Estimated by a model fitted to DFT

B35 CoSn (10-10)/orthorhombic ZrPtGe (100) stack by surrogate r²SCAN+rVV10 → W_sep 3.43 J m-2
P4/nmm NdOCl(001) on I-42d ZnGeAs2(100) by surrogate r²SCAN+rVV10 → W_sep 0.41 J m-2
tetragonal Ga2Te5 (121)/cubic InP (100) stack by surrogate r²SCAN+rVV10 → W_sep 0.91 J m-2
cubic PrB6 (111)/CrB-type NiB (010) stack by surrogate r²SCAN+rVV10 → W_sep 2.04 J m-2
tetragonal MoO2 (101)/rhombohedral MoS2 (0001) stack by surrogate r²SCAN+rVV10 (remark: this method failed a lab check: work of separation) → W_sep 0.66 J m-2
cubic PrH2 (111)/FeB-type ZrGe (010) stack by surrogate r²SCAN+rVV10 → W_sep 1.81 J m-2
Pd (111) on top of TiB (210) by surrogate r²SCAN+rVV10 (remark: this method has passed no lab check, and failed one on pairs that react) → W_sep 4.84 J m-2
antifluorite Rh2P (110)/tetragonal TaAs (103) stack by surrogate r²SCAN+rVV10 → W_sep 2.29 J m-2